| Formula | Theory | Remark | Work of interfacial separation [J/m²] |
|---|---|---|---|
| LaN(100) [Fm3̄m]/CeO₂(110) [Fm3̄m] interface | ML-r²SCAN+rVV10 | this method failed a lab check | 1.48 |
| BaTiO₃(110) [P4mm]/CoF₂(110) [P4₂/mnm] interface | ML-r²SCAN+rVV10 | this method failed a lab check | 1.57 |
| P63/m PrBr3(10-11) on Fm-3m Cu(110) | ML-r²SCAN+rVV10 | this method failed a lab check | 0.76 |
| YB₂(112̄0) [P6/mmm]/Ga(001) [Cmce] interface | ML-r²SCAN+rVV10 | this method failed a lab check | 2.35 |
| Cu(111) [Fm3̄m]/CaGe₂O₅(101̄) [P1̄] interface | ML-r²SCAN+rVV10 | this method failed a lab check | 1.21 |
| GaN(101̄0) [P6₃mc]/Xe(111) [Fm3̄m] interface | ML-r²SCAN+rVV10 | this method failed a lab check | 0.23 |
| Ho(101̄0) [P6₃/mmc]/KErS₂(0001) [R3̄m] interface | ML-r²SCAN+rVV10 | this method failed a lab check | 0.20 |
| HgCdTe₂(001) [P4̄m2] [zincblende (100)]/Sr₃GeO(010) [Pnma] interface | ML-r²SCAN+rVV10 | this method failed a lab check | 1.09 |
| Pmmn TaNi3(100) on P63/mmc Pt2B(0001), fit 3 | ML-r²SCAN+rVV10 | this method failed a lab check | 4.40 |
| CdSe(0001)B [P6₃mc]/LiAlSi(100) [F4̄3m] interface | ML-r²SCAN+rVV10 | this method failed a lab check | 1.51 |
| NbN(101̄0) [P6̄m2]/B₆P(0001) [R3̄m] interface, coincidence cell 2 | ML-r²SCAN+rVV10 | this method failed a lab check | 2.91 |
| Ta₂N(0001) [P3̄1m]/GaN(110) [F4̄3m] interface | ML-r²SCAN+rVV10 | this method failed a lab check | 3.99 |
| P2/c InTaO4(010) on Fm-3m Li2Te(111) | ML-r²SCAN+rVV10 | this method failed a lab check | 0.89 |
| V₂C(111) [Pbcn]/SnSe(100) [Pnma] interface | ML-r²SCAN+rVV10 | this method failed a lab check | 2.48 |
| Fm-3m KCl(100) on P63mc CdS(10-10) | ML-r²SCAN+rVV10 | this method failed a lab check | 0.31 |
| Im-3m Li(110) on Pnma NaMgF3(101) | ML-r²SCAN+rVV10 | this method failed a lab check | 0.64 |
| TiAl₃(101) [I4/mmm]/YScO₃(001) [Pnma] interface | ML-r²SCAN+rVV10 | this method failed a lab check | 2.01 |
| WN(101̄0) [P6̄m2]/In₄Se₃(010) [Pnnm] interface | ML-r²SCAN+rVV10 | this method failed a lab check | 0.35 |
| TiN(100) [Fm3̄m]/Cu₂ZnSnS₄(100) [I4̄] interface | ML-r²SCAN+rVV10 | this method failed a lab check | 0.99 |
| CaMg₂Bi₂(0001) [P3̄m1]/Al₂O₃(0001) [R3̄c] interface | ML-r²SCAN+rVV10 | this method failed a lab check | 1.94 |
| TaS₂(0001) [P6₃/mmc]/Cu₂ZnGeS₄(110) [I4̄2m] interface | ML-r²SCAN+rVV10 | this method failed a lab check | 0.40 |
| PaN(100) [Fm3̄m]/MgCN₂(112̄0) [R3̄m] interface | ML-r²SCAN+rVV10 | this method failed a lab check | 1.05 |
| SiO₂(110) [I4̄2d]/HfTe₃(001) [P2₁/m] interface | ML-r²SCAN+rVV10 | this method failed a lab check | 0.56 |
| P42/mnm CoGa3(100) on R-3m GeSb2Te4(0001) | ML-r²SCAN+rVV10 | this method failed a lab check | 0.92 |
| R-3m CdCN2(11-20) on C2/m As2Te3(201) | ML-r²SCAN+rVV10 | this method failed a lab check | 0.36 |
| Ni₃Sn₄(001) [C2/m]/Ba₂MgWO₆(100) [Fm3̄m] interface | ML-r²SCAN+rVV10 | this method failed a lab check | 1.23 |
| SiO₂(110) [I4̄2d]/ZrCoBi(110) [F4̄3m] interface | ML-r²SCAN+rVV10 | this method failed a lab check | 1.98 |
| P63mc InN(0001)A on P63/mmc Nb2GaC(0001) | ML-r²SCAN+rVV10 | this method failed a lab check | 4.42 |
| R-3m PtTe(0001) on Fm-3m BaSe(100) | ML-r²SCAN+rVV10 | this method failed a lab check | 0.40 |
| Pt(111) [Fm3̄m]/RbSmO₂(0001) [R3̄m] interface | ML-r²SCAN+rVV10 | this method failed a lab check | 0.65 |
| Fm-3m Ir(100) on Cm B4C(010) | ML-r²SCAN+rVV10 | this method failed a lab check | 4.96 |
| P42/nmc HfO2(100) on Pm-3m KTaO3(110) | ML-r²SCAN+rVV10 | this method failed a lab check | 1.65 |